NaLa₂C₂N₄F₃ (#15) (300 K) was studied in ML-r²SCAN, where its isotopically pure lattice thermal conductivity equals 2.36 W/(m K).
A neutral O vacancy in Hf₂₄RhO₄₇ (#1) (under oxygen-rich conditions) was studied in ML-GGA-PBEsol, where its formation energy equals 3.92 eV.
Zn(0001)/YVO₄(110) (zircon type) was studied in ML-r²SCAN+rVV10 with HSE06 band edges, where its electron barrier equals 0.31 eV.
Within ML-HSE06, the (11-20) surface of CdBrCl (R3m) (from the bulk band edges) is found to have an ionization energy of 8.02 eV.
Within ML-r²SCAN with HSE06's shift, a-Se₅₄S₄₁Ga₅ (remark: a learned potential made the glass; this method failed a lab check) is found to have an estimated Tauc gap of 1.63 eV.
Within ML-r²SCAN+rVV10, a-Ge₆₀Se₂₃Ti₁₇ (remark: a learned potential made the glass) is found to have a density of 5.00 g/cm³.
fcc Au(110) deposited on cubic ScB₁₂(100) was studied in ML-r²SCAN+rVV10 (remark: this method failed a lab check), where its work of separation equals 2.63 J/m².
Within ML-r²SCAN, the (10-10) surface of Sc2ZnC (P63/mmc) is found to have a work function of 2.99 eV.
Cu₄Nb (#51) was studied in ML-PBEsol+SOC, where its phonon-limited resistivity at 300 K equals 22.3 μΩ cm.
Within ML-HSE06+SOC, the interface of AlAs with InₓAl₁₋ₓP (x = 0.1875), pseudomorphic on InP(110) (remark: this method failed a lab check) is found to have an electron barrier from the first layer into the second of -0.29 eV.
amorphous Zr43Zn35Ge22 oxide was studied in ML-r²SCAN+rVV10 (remark: a learned potential made the glass), where its Young's modulus equals 108 GPa.
Within an ML model of a dielectric-dependent hybrid+SOC, La0.5Bi0.5ScO3/SrZrO3 on SrHfO3(001) (remark: this method failed a lab check) is found to have an electron barrier from the first layer into the second of 0.99 eV.
Within ML-r²SCAN, K₅N₂O₁₂ (#1) is found to have a shear modulus of 7.9 GPa.
LuAsO₃ (#160) was studied in ML-HSE06, where its electronic permittivity equals 3.16.
Pt₂Mn₉Co (#123) was studied in ML-r²SCAN, where its plasma frequency equals 3.33 eV.
Within ML-RPBE, the (100) surface of Hf3AgSb7 (Pmm2) is found to have an adsorption energy of N by RPBE of -0.47 eV.
Lu3Zr on amorphous SiO2 was studied in ML-r²SCAN (remark: a learned potential made the glass), where its unrelaxed work of separation equals 3.58 J/m².
Within ML-r²SCAN, amorphous In46H54 at 2.001 g/cm³ (remark: a learned potential made the glass) is found to have a static dielectric constant of 16.7.
RuSnNiO₅ (#62) was studied in ML-r²SCAN+U, where its formation energy equals -1.36 eV/atom.
Within ML-r²SCAN, amorphous Fe₇₅B₂₀P₅ alloy (remark: a learned potential made the glass; the modulus is about 15% above a fully relaxed glass's) is found to have a Young's modulus of 175 GPa.
Within ML-HSE06, Ga₁₂O₁₇ (#186) is found to have an electronic permittivity of 3.78.
Rb replacing Ba in barium trimolybdate (#14) (at the allowed chemical potentials that minimize its formation energy) was studied in ML-r²SCAN with HSE06 band edges (remark: further charges may be stable), where its formation energy with Fermi level in mid gap equals 1.02 eV.
Within ML-r²SCAN+rVV10, CrHo₂O₂S₄ (#2) is found to have a formation energy of -2.22 eV/atom.
AlZnPSe (#7) was studied in ML-r²SCAN, where its estimated band gap equals 2.53 eV.
the (203̄) Hf₄BTe₅ surface (#12) was studied in ML-r²SCAN+rVV10, where its work function equals 4.48 eV.
Al₄SbAsO₁₁ (#173) was studied in ML-HSE06, where its estimated band gap equals 4.69 eV.
bilayer CrO₃ was studied in ML-r²SCAN+rVV10 (remark: this method failed a lab check), where its work of separation equals 0.283 J/m².
NiAl(110)/WSi₂(001) (molybdenum disilicide type) was studied in ML-r²SCAN+rVV10 (remark: this method failed a lab check), where its work of separation equals 3.15 J/m².
Hf₂ThO₆ (#12) was studied in ML-HSE06 (remark: without LO-TO splitting), where its highest zone-center phonon frequency equals 734 cm-1.
Within ML-r²SCAN+rVV10 with HSE06 band edges, cubic NaBr(110)/cubic CdTe(110) is found to have a valence offset (film less substrate) of -2.22 eV.
Bi₂Zn₃Al₂O₉ (#194) was studied in ML-r²SCAN+rVV10 (remark: without LO-TO splitting), where its highest zone-center phonon frequency equals 838 cm-1.
Cs13KZnTe3PH7 (C2) was studied in ML-r²SCAN+rVV10, where its mean lattice thermal conductivity with one isotope of each element at 300 K by the Boltzmann equation in r2SCAN equals 0.41 W/(m K).